A fitted model's guesses for real and hypothetical materials (not simulated directly).

With ML-r2SCAN+rVV10, we obtain for Ac2CCl2 in P-3m1, no. 164 a mean atomic volume of 27.8 Å³/atom. Calculations on SnGaInTi in Pmmn, no. 59 with ML-DFT (r2SCAN) yield a B/G of 1.98.